{"formula": "Ba3HfO5", "sg": "P21/c", "xc": "ML-r²SCAN+rVV10", "estimated band gap [eV]": 3.71}